Machine-learning estimates, not calculations

Compound  Method  Remark  Work of separation [J/m²]
film of HfW2(110) on SrSn2As2(0001)  surrogate r2SCAN+rVV10  -  2.55
Pm-3m AuZn(100) on P-3m1 CaI2(0001)  surrogate r2SCAN+rVV10  this method failed a lab check: work of separation  0.25
P-6m2 MoC(10-10) on R-3m RbYS2(0001)  surrogate r2SCAN+rVV10  this method failed a lab check: work of separation  0.44
film of AuSn4(110) on RbN3(101)  surrogate r2SCAN+rVV10  this method failed a lab check: work of separation  0.46
film of Ti8C5(01-12) on K2MgH4(001)  surrogate r2SCAN+rVV10  this method failed a lab check: work of separation  0.6
film of CuS(0001) on Si(110)  surrogate r2SCAN+rVV10  this method failed a lab check: work of separation  1.56
BN(110) (zinc blende structure)/Cd(0001) interface  surrogate r2SCAN+rVV10  this method failed its lab check  0.64
film of TiH2(101) on rhombohedral LaAlO3(01-12)  surrogate r2SCAN+rVV10  this method failed a lab check: work of separation  1.27